All values below are estimates from a machine-learned model of what the named method would give, not calculations or measurements. Some random noise has been added.

According to ML-predicted r2SCAN, the interface segregation energy (referenced to the dopant inside the semiconductor, negative if the best interface site attracts it) for one cobalt atom in an interstitial position sitting between the copper film and the SiGe(110) surface (remark: an idealized interface) equals about -1.29 eV.
Modelling interstitial iron at the boundary between SiGe(001) and a film of rhenium (hcp) (remark: an idealized interface) with ML-predicted r2SCAN, one finds that the segregation energy per dopant atom is -2.38 eV.
For a system consisting of alpha-FeSi2 on SiGe(001) with the niobium interstitial at the interface (remark: an idealized interface), the ML-predicted r2SCAN segregation energy (minimum dopant energy over interface sites minus its energy within the semiconductor) is about -2.4 eV.
Using ML-predicted r2SCAN, we find that the segregation energy for carbon on a host lattice site at the boundary between silicon(001) and a film of amorphous Ta0.7Ga0.3O2.2 (remark: an idealized interface; a learned potential made the glass) is about -1.1 eV.
The predicted interface segregation energy for the Ni2Ga3/silicon(001) heterointerface hosting antimony occupying one Si site (remark: an idealized interface), using ML-predicted r2SCAN, is -0.8 eV.
